Crystal & Theory & Remark & Schottky barrier Φn [eV] \\
\hline
Hf(10-10) contact to PtS2 monolayer & ML-r2SCAN+rVV10 with HSE06 band edges & this method failed a lab check & 2.0 \\
PtTe contact to GeSe monolayer & ML-r2SCAN+rVV10 with HSE06 band edges & this method failed a lab check & 1.4 \\
monolayer PbI2 on TaN(100) & ML-r2SCAN+rVV10 with HSE06 band edges & this method failed a lab check & 0.5 \\
Fe(100) contact to WSSe monolayer (S side down) & ML-r2SCAN+rVV10 with HSE06 band edges & this method failed a lab check & 0.4 \\
Al(110) contact to Bi2Se3 monolayer & ML-r2SCAN+rVV10 with HSE06 band edges & this method failed a lab check & -0.8 \\
W(111) contact to GaTe monolayer & ML-r2SCAN+rVV10 with HSE06 band edges & this method failed a lab check & 1.1 \\
Nb2CS2 contact to PdS2 monolayer & ML-r2SCAN+rVV10 with HSE06 band edges & this method failed a lab check & 1.5 \\
TaS2 contact to SnSe2 monolayer & ML-r2SCAN+rVV10 with HSE06 band edges & this method failed a lab check & 0.9 \\
Fe(110) contact to Bi2Se3 monolayer & ML-r2SCAN+rVV10 with HSE06 band edges & this method failed a lab check & -0.6 \\
Ti(11-20) contact to GaTe monolayer & ML-r2SCAN+rVV10 with HSE06 band edges & this method failed a lab check & 1.2 \\
Sc(0001) contact to MoSSe monolayer (S side down) & ML-r2SCAN+rVV10 with HSE06 band edges & this method failed a lab check & 0.6 \\
monolayer PtS2 on 1T-TaSe2 & ML-r2SCAN+rVV10 with HSE06 band edges & this method failed a lab check & 0.8 \\